ML-DFT-r2SCAN predicts that a neutral Pt vacancy in Pt2HgIn3 (space group Pn-3m) (Pt-rich) has a ΔE$_f$ of 1.04 eV. ML-DD-r2SCANH with spin-orbit coupling predicts that Al$_2$HfMgN$_4$ (space group #7) has an estimated energy band gap of 5.45 eV. ML-r2SCAN+rVV10 gives a CaCl$_2$(110)/TlI(010) junction (remark: this method failed a lab check) an interfacial work of separation of 0.28 J/m^2. ML-RPBE predicts that the (110) surface of Pb7ZnTe8 (space group Fm-3m) has a RPBE adsorption energy of O of 1.56 eV. ML-DFT-r2SCAN gives AgBa$_2$Pt$_2$ (space group #71) a plasma energy of 3.57 eV. ML-r2SCAN+D3 gives amorphous silicon-arsenic-sulfur (4 at.% Si, 7 at.% As and 89 at.% S) (remark: a learned potential made the glass) an estimated electronic band gap ignoring tail states of 2.47 eV. ML-DFT-HSE06 gives La9AgGeP4Pd3 (space group P-42m) an estimated energy band gap of 0.00 eV. ML-r2SCAN+D4 predicts that Sr2Y2W4Se7O6 (space group P-1) has a shear elastic modulus of 35.6 GPa. ML-r2SCAN and HSE06 predicts that Cu$_3$F$_{20}$Pd$_7$ (space group #72) has an optical permittivity ε$_{opt}$ of 3.19. ML-DFT-HSE06 gives Cu vacancy in Cu2SiO3 (space group Cc) (remark: further charges may be stable) an acceptor ionization energy (0/1-) of 0.45 eV. ML-DFT-HSE06 gives CaMg3GeN4 (space group Cm) an optical permittivity ε$_{opt}$ of 4.85. ML-r2SCAN with HSE06 band edges gives a film of YC$_2$ on H-terminated diamond(110) (remark: this method failed a lab check) an n-type SBH of 4.25 eV. ML-r2SCAN and r2SCAN+rVV10 predicts that N$_2$S$_2$Sn (space group #12) has an optical permittivity ε$_{opt}$ of 4.60. ML-DFT-r2SCAN gives the (210) S$_2$Si surface (space group #227) (from the bulk band edges) an ionization energy of 6.60 eV. ML-DFT-r2SCAN gives GaN$_4$PZn$_2$ (space group #31) a bulk elastic modulus of 196 GPa. ML-DFT-r2SCAN gives IrSe2 (space group Pnma) (at 300 K) a κ$_{lat}$ without phonon-isotope scattering of 14.4 W/m·K. ML-r2SCAN+rVV10 predicts that CoV2Te6 (space group C2/m) has a plasma energy of 1.97 eV. ML-DFT-r2SCAN gives the crystalline V$_3$NbC$_4$/amorphous ZrO$_2$ interface (remark: a learned potential made the glass; this method failed a lab check) an EWF of 4.22 eV. ML-r2SCAN+rVV10 predicts that a LaBi(100)/Y$_2$SiO$_5$(10-1) junction (remark: this method failed a lab check) has an interfacial work of separation of 0.85 J/m^2. ML-DFT-r2SCAN gives the (101) NbPtSi surface (space group #62) a work function φ of 4.40 eV. ML-r2SCAN with hybrid band edges predicts that amorphous B0.9Sc0.1O1.29N0.14 on 3C-SiC (remark: a learned potential made the glass; this method failed a lab check) has an E$_c$(B$_{0.9}$Sc$_{0.1}$O$_{1.29}$N$_{0.14}$) - E$_c$(3C-SiC) of 3.82 eV. ML-PBE0 predicts that O$_{12}$V$_2$Y$_3$Zn$_4$ (space group #59) has an estimated energy band gap of 2.99 eV. ML-DFT-r2SCAN predicts that CaMg$_5$Rh$_6$ (space group #148) has a ΔH$_f$ of -0.40 eV/atom. an ML model of a dielectric-dependent hybrid with spin–orbit coupling gives the β-Al$_{0.25}$In$_{0.25}$Ga$_{1.5}$O$_3$/β-(Al$_x$Ga$_{1-x}$)$_2$O$_3$ (x = 0.25) interface, pseudomorphic on β-AlIn$_{0.5}$Ga$_{0.5}$O$_3$(001) (remark: this method failed a lab check) an E$_c$(β-Al$_{0.5}$Ga$_{1.5}$O$_3$) - E$_c$(β-Al$_{0.25}$In$_{0.25}$Ga$_{1.5}$O$_3$) of 0.32 eV. ML-r2SCAN+rVV10 with HSE06 band edges gives monolayer MoTe2 on NiTe2 (remark: this method failed a lab check) an n-type SBH of 0.74 eV. ML-r2SCAN with HSE06 band edges gives a terbium substitutional on ytterbium in Al$_5$Ga$_3$S$_{10}$Se$_{10}$Yb$_5$Zn$_2$ (space group #2) (in the growth limit that most favours this defect) (remark: further charges may be stable) an E$_{form}$ (E$_F$ at midgap) of 0.81 eV. ML-r2SCAN with HSE06 band edges gives a hydrogen substitutional on sulfur in P$_2$S$_6$Zn (space group #15) (remark: further charges may be stable) a donor level (1+/0) above E$_v$ of 1.09 eV. ML-HSE06 with spin–orbit coupling predicts that the Al$_x$Ga$_{1-x}$As (x = 0.625)/Si$_{1-x}$Ge$_x$ (x = 0.75) interface, pseudomorphic on Si$_{0.21875}$Ge$_{0.78125}$(110) (remark: this method failed a lab check) has an E$_v$(Al$_{0.625}$Ga$_{0.375}$As) - E$_v$(Si$_{0.25}$Ge$_{0.75}$) of -0.75 eV. ML-DFT-r2SCAN gives Sr$_3$Ti$_4$V$_4$Y (space group #129) a bulk elastic modulus of 36.8 GPa. ML-DFT-r2SCAN gives B$_2$Os (space group #194) a resistivity ρ at 300 K of 49 μΩ·cm. ML-r2SCAN+rVV10 predicts that amorphous phosphorus-hydrogen (93 at.% P and 7 at.% H, density 2.310 g/cm³) (remark: a learned potential made the glass) has a Young's modulus of 65 GPa. ML-DFT-r2SCAN gives amorphous phosphorus-selenium-sulfur (16 at.% P, 67 at.% Se and 17 at.% S) (remark: a learned potential made the glass) a low-frequency dielectric constant of 8.2.